Surrogate-model predictions

Q: What does ML-predicted HSE06 give for a complex of Cu at a Si site and a C_i interstitial in zinc-blende SiGe (F-43m) (an ordered alloy) (remark: shallow levels aren't counted)?
A: The location of ε(-1/-2) above the valence band edge is 0.83 eV.

Q: What does ML-predicted HSE06 give for a complex of antimony on the aluminum site and an extra, interstitial fluorine atom in rhombohedral LaAlO3 (R-3c) (remark: shallow levels aren't counted)?
A: The transition level above valence band (+3/+2) is 0.06 eV.

Q: What does ML-HSE06 give for La substituting for Mo beside C on the S site in bulk 2H-MoS2 (remark: shallow levels aren't counted)?
A: The position of the -1/-2 level above the VBM is 1.29 eV.

Task: estimate the ML-estimated HSE06 result for Si occupying one Ge site paired with an interstitial C atom at nearest-neighbour distance in diamond-cubic Ge (remark: shallow levels aren't counted).
Answer: ε(+1/0) − E_V 0.04 eV

Q: What does estimated HSE06 give for a scandium atom occupying a germanium site paired with substitutional zirconium on the germanium sublattice in quartz-type GeO2 (remark: shallow levels aren't counted)?
A: The transition level for +1/0 relative to the VBM is 1.12 eV.

Task: estimate the surrogate HSE06 result for Hf substituting for Al paired with an extra H atom between lattice sites at nearest-neighbour distance in zinc-blende AlAs (remark: shallow levels aren't counted).
Answer: ε(+2/0) referenced to the valence band edge 0.48 eV

Task: estimate the ML-predicted HSE06 result for Lu on Zr's site next to Ta on Si's site in zircon, ZrSiO4 (remark: shallow levels aren't counted).
Answer: 0/-1 ionization level above the VBM 5.57 eV

Q: What does ML-predicted HSE06 give for indium on the hafnium site next to molybdenum substituting for hafnium in monoclinic HfO2 (P21/c) (remark: shallow levels aren't counted)?
A: The E(0/-1) − E_VBM is 3.5 eV.

Q: What does ML-predicted HSE06 give for Ti on Be's site next to a vacancy of Be in wurtzite BeO (P63mc) (remark: shallow levels aren't counted)?
A: The +2/+1 charge-state transition energy above the VBM is 0.53 eV.

Task: estimate the ML-HSE06 result for substitutional tin on the silicon sublattice paired with interstitial manganese in c-Si (remark: shallow levels aren't counted).
Answer: transition level above valence band (+2/+1) 0.34 eV

Task: estimate the ML-predicted HSE06 result for the Se_P-Be_i complex in cubic InP (F-43m) (remark: shallow levels aren't counted).
Answer: ε(+3/+1) − E_V 0.82 eV

Q: What does surrogate HSE06 give for the nearest-neighbour configuration of W substituting for Ce and the I-on-O substitution in fluorite CeO2 (remark: shallow levels aren't counted)?
A: The (-1/-2) level measured from the valence band maximum is 3.38 eV.

Q: What does ML-estimated HSE06 give for Be on the Si sublattice as a nearest neighbour of the Sb-on-Si substitution in 4H-SiC (P63mc) (remark: shallow levels aren't counted)?
A: The ε(0/-1) above the valence band maximum is 0.71 eV.

Task: estimate the surrogate HSE06 result for In occupying one Al site as a nearest neighbour of a single Fe atom replacing Al in θ-Al2O3 (remark: shallow levels aren't counted).
Answer: 0/-1 ionization level above the VBM 3.93 eV

Q: What does ML-HSE06 give for an interstitial H atom in the first coordination shell of a single Ti atom replacing Ga in wurtzite GaN (remark: shallow levels aren't counted)?
A: The transition level above valence band (+2/0) is 2.05 eV.

Task: estimate the ML-estimated HSE06 result for the Sn_Zr-Co_i pair in m-ZrO2 (remark: shallow levels aren't counted).
Answer: ε(-2/-3) above the valence band maximum 5.09 eV